{"formula": "film of CuZn(110) on NaTaO3(120) (orthorhombic perovskite structure)", "xc": "ML-r2SCAN+rVV10", "interface spacing [Å]": 1.97}
{"formula": "film of Ag(001) on TaSi2(10−11) (C40 structure)", "xc": "ML-r2SCAN+rVV10", "interface spacing [Å]": 1.64}
{"formula": "film of Pd(001) on LaInO3(001) (orthorhombic perovskite structure)", "xc": "ML-r2SCAN+rVV10", "interface spacing [Å]": 1.75}
{"formula": "film of Cu3Au(111) on B-terminated Mo2B(001) (CuAl2 structure)", "xc": "ML-r2SCAN+rVV10", "interface spacing [Å]": 1.55}
{"formula": "film of Ni(111) on ZrC(110) (rock salt structure)", "xc": "ML-r2SCAN+rVV10", "interface spacing [Å]": 1.63}
{"formula": "film of Co(0001) on SnO2(100) (rutile structure)", "xc": "ML-r2SCAN+rVV10", "interface spacing [Å]": 1.30}
{"formula": "film of Li(110) on ZrN(110) (rock salt structure)", "xc": "ML-r2SCAN+rVV10", "interface spacing [Å]": 1.82}
{"formula": "film of Bi(0001) on Sr-terminated SrZrO3(010) (orthorhombic perovskite structure)", "xc": "ML-r2SCAN+rVV10", "interface spacing [Å]": 3.10}
{"formula": "film of Mo(110) on Ta-terminated TaB2(0001) (aluminium diboride structure)", "xc": "ML-r2SCAN+rVV10", "interface spacing [Å]": 2.32}
{"formula": "film of Ca(111) on MgWO4(010) (wolframite structure)", "xc": "ML-r2SCAN+rVV10", "interface spacing [Å]": 1.53}
{"formula": "film of Li(110) on Y2SiO5(001) (X2 oxyorthosilicate structure)", "xc": "ML-r2SCAN+rVV10", "interface spacing [Å]": 1.66}
{"formula": "film of Ag(111) on LiNbO3(11−20) (lithium niobate structure)", "xc": "ML-r2SCAN+rVV10", "interface spacing [Å]": 2.21}
{"formula": "film of Pb(001) on MoO2(100) (tugarinovite structure)", "xc": "ML-r2SCAN+rVV10", "interface spacing [Å]": 2.22}
{"formula": "film of TiN(001) on CaSnO3(001) (orthorhombic perovskite structure)", "xc": "ML-r2SCAN+rVV10", "interface spacing [Å]": 1.81}
{"formula": "film of Au(111) on Ti2N(111) (anti-rutile structure)", "xc": "ML-r2SCAN+rVV10", "interface spacing [Å]": 2.23}
{"formula": "film of Pd(111) on NiGe(011) (MnP structure)", "xc": "ML-r2SCAN+rVV10", "interface spacing [Å]": 1.72}
{"formula": "Cd(0001) on Hf-ended SrHfO3(010) (orthorhombic perovskite structure)", "xc": "ML-r2SCAN+rVV10", "interface spacing [Å]": 2.66}
{"formula": "film of Sb(0001) on NiSi(111) (MnP structure)", "xc": "ML-r2SCAN+rVV10", "interface spacing [Å]": 1.86}
{"formula": "film of Pd(001) on MgTiO3(10−14) (ilmenite structure)", "xc": "ML-r2SCAN+rVV10", "interface spacing [Å]": 1.58}
{"formula": "film of Ni(111) on ReB2(11−20) (rhenium diboride structure)", "xc": "ML-r2SCAN+rVV10", "interface spacing [Å]": 1.74}
{"formula": "film of Pt(111) on PtSi(210) (MnP structure)", "xc": "ML-r2SCAN+rVV10", "interface spacing [Å]": 1.67}
{"formula": "film of Pd(111) on Ta-terminated Ta2N(0001) (ε-Fe2N structure)", "xc": "ML-r2SCAN+rVV10", "interface spacing [Å]": 2.15}
{"formula": "film of Cu3Au(111) on Nb2O5(111) (B-type pentoxide structure)", "xc": "ML-r2SCAN+rVV10", "interface spacing [Å]": 1.86}
{"formula": "film of Pb(001) on Si2N2O(010) (sinoite structure)", "xc": "ML-r2SCAN+rVV10", "interface spacing [Å]": 2.19}